ML estimates for possibly hypothetical materials.

Calculations on Ge53As4Te43 glass (at.%) with ML-r2SCAN with HSE06's shift (remark: a learned potential made the glass; this method failed a lab check) yield a predicted optical band gap (Tauc) of 0.33 eV.
With ML-PBEsol, we obtain for CuAuSe3 [#62] a shear modulus of elasticity of 14.3 GPa.
With ML-r2SCAN with HSE06's shift, we obtain for amorphous Hf98Zr2 oxide (remark: a learned potential made the glass; this method failed a lab check) a predicted optical band gap (Tauc) of 5.44 eV.
Calculations on magnesium diffusion via vacancies in Mg3In [#221] (path: the easiest) with ML-r2SCAN on a learned potential's paths yield a diffusion energy barrier of 0.45 eV.
With ML-HSE06, we obtain for nickel incorporated on the niobium sublattice (Ni_{Nb}) in Ba2GaNbO6 [#225] (remark: further charges may be stable) an acceptor level (0/-) above Ev of 0.76 eV.
With ML-r2SCAN+rVV10 with HSE06 band edges, we obtain for tetragonal MnGa(001)/tetragonal Cu2CdSnTe4(001) (remark: this method failed a lab check) a ΦBn of 0.24 eV.
With ML-HSE06 on a learned potential's paths, we obtain for Ca migration by the vacancy mechanism in CaGe2O5 [P-1] (charge: 2, path: the easiest) a diffusion energy barrier of 3.22 eV.
Calculations on Cd4PoSe3 [#121] with ML-r2SCAN+rVV10 yield an enthalpy of formation of -0.59 eV atom⁻¹.